* Mg₂Pt₂Ga in Immm: ML-r2SCAN formation energy with spin-orbit coupling -0.77 eV/atom
* Cs₂GeSe₄ in C2/m: ML-r2SCAN+rVV10 formation energy with spin-orbit coupling -0.93 eV/atom
* Rb₂TiO₃ in Cmce: ML-r2SCAN+U formation energy with spin-orbit coupling -2.64 eV/atom
* RhAuAl₆ in P4/mmm: ML-r2SCAN formation energy with spin-orbit coupling -0.44 eV/atom
* LuFe₆Ga₆ in Immm: ML-r2SCAN formation energy with spin-orbit coupling -0.30 eV/atom
* Ca₂CuScSi₂ in Fmmm: ML-r2SCAN formation energy with spin-orbit coupling -0.53 eV/atom
* Hf₂ZrGe₃As₆ in C2/m: ML-r2SCAN formation energy with spin-orbit coupling -0.57 eV/atom
* GaCu₃Al₄Te₈ in P1: ML-r2SCAN+rVV10 formation energy with spin-orbit coupling -0.39 eV/atom
* MgAuSb₂ in P4/nmm: ML-r2SCAN formation energy with spin-orbit coupling -0.19 eV/atom
* Na₂ScIn₃Te₆ in P3̄m1: ML-r2SCAN+rVV10 formation energy with spin-orbit coupling -0.81 eV/atom
* Fr₄Ca₃Br₁₀ in I4/mmm: ML-r2SCAN+rVV10 formation energy with spin-orbit coupling -2.22 eV/atom
* BaAuIrAl₂ in P2₁/m: ML-r2SCAN formation energy with spin-orbit coupling -0.69 eV/atom